Formula; Symmetry; Theory; Remark; Result
PtW on amorphous ZrO2; -; ML-DFT (r2SCAN); "a learned potential made the glass; this method failed a lab check"; gate electrode EWF 4.4 eV
Ge/ZnCdSe (Zn fraction 0.9375), strained to Si0.5Ge0.5 (001); -; ML-HSE06 with spin–orbit coupling; this method failed a lab check; hole barrier from the first layer into the second layer 1.5 eV
single-layer MoSe2/a-La0.9Ga0.1O1.5 interface; -; ML-r2SCAN with hybrid band edges; "a learned potential made the glass; this method failed a lab check"; electron barrier from the semiconductor into the insulator 3.3 eV
PrFe2Si2Pd7; Pca2_1, #29; ML-DFT (r2SCAN); 4f levels left out; predicted E_gap 0.0 eV